Machine-learning estimates, not calculations

estimated r2SCAN+rVV10 predicts that manganese telluride (0001) [P63/mmc]/lead sulfide (100) [Fm-3m] has a work of interfacial separation of 0.34 J m⁻².
estimated r2SCAN+rVV10 predicts that Mn2Au (001) [I4/mmm]/germanium dioxide (100) [P42/mnm] (remark: this method failed a lab check: work of separation) has a work of interfacial separation of 2.12 J m⁻².
estimated r2SCAN+rVV10 gives Ama2 Sr2GeSe4(100) on P21/m HfSe3(001) a work of interfacial separation of 0.3 J m⁻².
estimated r2SCAN+rVV10 predicts that zinc aluminate (110) [Fd-3m]/Ga2AsP (100) [P-4m2] [zincblende (110)] has a work of interfacial separation of 1.23 J m⁻².
estimated r2SCAN+rVV10 gives potassium bromide (100) [Fm-3m]/barium titanate (100) [P4mm] a work of interfacial separation of 0.41 J m⁻².
estimated r2SCAN+rVV10 predicts that the rhenium (0001)/Co-terminated cobalt monosilicide (111) interface (remark: this method has passed no lab check, and failed one on pairs that react) has a work of separation (WoS) of 4.2 J m⁻².
estimated r2SCAN+rVV10 gives HfMo2 (100) [Fd-3m]/niobium (100) [Im-3m] a work of interfacial separation of 4.88 J m⁻².
estimated r2SCAN+rVV10 gives rhenium (10-11) [P63/mmc]/phosphorus pentoxide (100) [Pnma] (remark: this method failed a lab check: work of separation) a work of interfacial separation of 0.54 J m⁻².
estimated r2SCAN+rVV10 predicts that lead titanate (100) [Pm-3m]/CaCd2P2 (10-11) [P-3m1] has a work of interfacial separation of 0.77 J m⁻².
estimated r2SCAN+rVV10 predicts that Ta5N6 (0001) [P63/mcm]/lanthanum aluminate (10-11) [R-3c] (remark: this method failed a lab check: work of separation) has a work of interfacial separation of 2.79 J m⁻².
estimated r2SCAN+rVV10 gives P63/mmc CaIn2P2(0001) on Cccm SrGa2Te4(010) a work of interfacial separation of 0.81 J m⁻².
estimated r2SCAN+rVV10 predicts that FeCo (110) [Pm-3m]/SrTl (110) [Pm-3m] has a work of interfacial separation of 2.36 J m⁻².